orthorhombic calcium scandate (CaSc2O4) (Pnma, No. 62), O vacancy diffusion, ion charge: -2, path: the easiest by ML-r2SCAN on a learned potential's paths -> E_mig 0.72 eV
tetragonal stannic oxide (SnO2) (P4_2/mnm, No. 136), diffusion of interstitial O, path: the easiest by ML-HSE06 on a learned potential's paths -> E_mig 0.89 eV
rhombohedral antimony triselenide (Sb2Se3) (R-3m, No. 166), diffusion of interstitial Sb, ion charge: 3, path: the easiest by ML-r2SCAN+rVV10 on a learned potential's paths -> E_mig 0.59 eV
Y3Si2O8Cl (C2/c), Cl migration by the interstitial mechanism, charge: -1, path: the easiest by ML-HSE06 on a learned potential's paths -> E_mig 0.25 eV
rhombohedral magnesium orthosilicate (Mg2SiO4) (R-3, No. 148), Si vacancy diffusion, ion charge: 2, path: the easiest by ML-r2SCAN on a learned potential's paths -> E_mig 1.91 eV
AgMg2InS4 (I-42m), Ag migration by the interstitial mechanism, charge: 1, path: the easiest by ML-r2SCAN on a learned potential's paths -> E_mig 0.25 eV
cubic Ba2RuTiO6 (Fm-3m, No. 225), O vacancy diffusion, ion charge: -2, path: the easiest by ML-r2SCAN on a learned potential's paths -> E_mig 1.55 eV
hexagonal Y3NiAlS7 (P6_3, No. 173), Ni vacancy diffusion, ion charge: 2, path: the easiest by ML-HSE06 on a learned potential's paths -> E_mig 0.95 eV
cubic ordered Ga0.875Al0.125Sb (F-43m, No. 216), diffusion of interstitial Al, ion charge: 3, path: the easiest by ML-r2SCAN on a learned potential's paths -> E_mig 0.77 eV
trigonal ordered Sc0.5Al0.5N (P3m1, No. 156), Al vacancy diffusion, ion charge: 3, path: the easiest by ML-HSE06 on a learned potential's paths -> E_mig 2.21 eV
tetragonal NiRh (P4/mmm, No. 123), Rh vacancy diffusion, path: the easiest by ML-r2SCAN on a learned potential's paths -> E_mig 1.52 eV
YVO4 (I41/a), Y migration by the vacancy mechanism, charge: 3, path: the easiest by ML-r2SCAN on a learned potential's paths -> E_mig 2.88 eV
tetragonal Nd10S19 (P4_2/n, No. 86), diffusion of interstitial Nd, ion charge: 2, path: the easiest by ML-r2SCAN on a learned potential's paths -> E_mig 1.56 eV
orthorhombic MgFeSnO4 (Imma, No. 74), Fe vacancy diffusion, ion charge: 2, path: the easiest by ML-HSE06 on a learned potential's paths -> E_mig 0.92 eV
triclinic Rb2Ca2Si3O9 (P-1, No. 2), Si vacancy diffusion, ion charge: -1, path: the easiest by ML-r2SCAN on a learned potential's paths -> E_mig 1.75 eV
triclinic Mg2Zn5Ge3O13 (P-1, No. 2), Zn vacancy diffusion, ion charge: 2, path: the easiest by ML-r2SCAN on a learned potential's paths -> E_mig 0.92 eV